A fitted model's guesses for known or invented materials:

| Formula | Space group | Theory | Remark | Predicted E_gap [eV] |
|---|---|---|---|---|
| MnRb3Se4 | C2 | ML-HSE | - | 0.98 |
| Tc2Ti2ThRb2S6O5 | P-1 | ML-HSE | - | 1.71 |
| Sr(BF4)2 | P-4n2 | ML-HSE | - | 10.28 |
| InHoS2 | P63/mmc | ML-HSE | 4f levels left out | 1.49 |
| Sr3CaZr16O36 | P42/mnm | ML-HSE | - | 5.13 |
| TlMg2AgTe4 | I-4 | ML-DD-RSH-CAM with spin-orbit coupling | - | 1.37 |
| C10H16O4S2 | P-1 | ML-HSE | - | 4.91 |
| RbRuS2O8 | C2/c | ML-HSE | - | 2.40 |
| KSnBr3 | R-3 | ML-HSE | - | 3.58 |
| Bi2Ba3 | P-3m1 | ML-HSE | - | 0.60 |
| Zn3SiSn4TeWO15 | Pm | ML-DD-r²SCANH with spin-orbit coupling | - | 2.72 |
| Li3Ac2B3O9 | P21/c | ML-HSE | - | 6.38 |